## BiHf$_{2}$P in R3m, rhombohedral
ML-DFT (r2SCAN) results
unscreened plasma energy of free electrons: 1.6 eV

## Rh$_{4}$PtAg$_{3}$In$_{3}$Ti in I4/mmm, tetragonal
ML-DFT (r2SCAN) results
unscreened plasma energy of free electrons: 3.6 eV

## ZnRuGe in Cmcm, orthorhombic
ML-DFT (r2SCAN) results
unscreened plasma energy of free electrons: 3.0 eV

## W$_{4}$Mo$_{8}$V$_{4}$TiMg in C2/m, monoclinic
ML-DFT (r2SCAN) results
unscreened plasma energy of free electrons: 4.5 eV

## Ba$_{7}$YSb$_{4}$Au$_{12}$ in P4/nmm, tetragonal
ML-DFT (r2SCAN) results
unscreened plasma energy of free electrons: 3.0 eV

## MgZn4Al in Immm
ML-DFT (r2SCAN) results
unscreened plasma energy of free electrons: 8.8 eV

## BaLaMg2Au4 in R-3m
ML-DFT (r2SCAN) results
unscreened plasma energy of free electrons: 4.3 eV

## TiBN2 in Pmc21
ML-DFT (r2SCAN) results
unscreened plasma energy of free electrons: 2.9 eV